Within ML-DFT-r2SCAN, ZnGa2Se4 in Fd-3m is found to have a mean electron effective mass of 0.149 electron masses. Within ML-DFT-r2SCAN, Ba3 K2 O14 Pa2 V2 in I4/mmm, No. 139 is found to have a mean electron effective mass of 4.1 electron masses. Within ML-DFT-r2SCAN, Ba2Cu4Te4O11Cl4 in P-1 is found to have a mean electron effective mass of 7.4 electron masses. Within ML-r2SCAN+U, Lu2 O6 Te1 in P4_2/mnm, No. 136 is found to have a mean electron effective mass of 0.49 electron masses.